Task: estimate the ML-DFT-r2SCAN result for tetragonal Zr2CoPtBi2 in I-42d, No. 122.
Answer: vibrational zero-point energy 25.6 meV/atom